Properties predicted by machine learning for materials that may not exist:

TaTlS3 (Pnma), H interstitial by ML-HSE06 (remark: further charges may be stable) -> E(1+/0) - E_VBM 1.11 eV
Pt3Ta2Se8 (Pbam), W atom occupying a Ta lattice site by ML-DD-RSH-CAM (remark: further charges may be stable) -> E(1+/0) - E_VBM 0.93 eV
Zr3N4 (I-43d), H interstitial by ML-r²SCAN with HSE06 band edges (remark: further charges may be stable) -> E(1+/0) - E_VBM 1.57 eV
TiO2 (P21/c), Nb atom occupying a Ti lattice site by ML-r²SCAN with HSE06 band edges (remark: further charges may be stable) -> E(1+/0) - E_VBM 3.30 eV
Mg3BN3 (P4/mmm), Al atom occupying a Mg lattice site by ML-HSE06 (remark: further charges may be stable) -> E(1+/0) - E_VBM 1.19 eV
SnZnO3 (R3c), Sn self-interstitial by ML-r²SCAN with HSE06 band edges (remark: further charges may be stable) -> E(1+/0) - E_VBM 3.12 eV
Hf2ThSe6 (P-31m), Se vacancy by ML-DD-RSH-CAM (remark: further charges may be stable) -> E(1+/0) - E_VBM 1.82 eV
CsSi3BP4 (P1), P on B's site by ML-DD-RSH-CAM (remark: further charges may be stable) -> E(1+/0) - E_VBM 1.13 eV
Bi2SrSb2O9 (Cmc21), C atom occupying a Sb lattice site by ML-r²SCAN with HSE06 band edges (remark: further charges may be stable) -> E(1+/0) - E_VBM 1.01 eV
InSbS (Pm), Sb vacancy by ML-DD-RSH-CAM (remark: further charges may be stable) -> E(1+/0) - E_VBM 0.37 eV
Bi2Mg2Ba (P-3m1), C atom occupying a Bi lattice site by ML-r²SCAN+rVV10 with HSE06 band edges (remark: further charges may be stable) -> E(1+/0) - E_VBM 0.01 eV
TaGaO4 (I41/a), Ta antisite on the Ga site by ML-HSE06 (remark: further charges may be stable) -> E(1+/0) - E_VBM 4.85 eV
perovskite ScYO3, Hf atom occupying a Sc lattice site by ML-r²SCAN with HSE06 band edges (remark: further charges may be stable) -> E(1+/0) - E_VBM 5.61 eV
TiPbO3 (I4/m), Tl atom occupying a Pb lattice site by ML-r²SCAN with HSE06 band edges (remark: further charges may be stable) -> E(1+/0) - E_VBM 0.97 eV
Sr2Ge (Pnma), Al atom occupying a Ge lattice site by ML-HSE06 (remark: further charges may be stable) -> E(1+/0) - E_VBM 0.11 eV